# Predictions of a model fitted to DFT for known or invented materials

compound	symmetry	theory	shear modulus μ [GPa]
Ca10MgZrGa8	Fmm2	ML-DFT-r2SCAN	25.3